Surrogate-model predictions (not first-principles results)

Calculations on the monoclinic As$_{2}$Ti (20$\bar{1}$) surface (C2/m, no. 12) with ML-RPBE yield a *NH$_{3}$ adsorption energy ΔE from RPBE of -0.5 eV.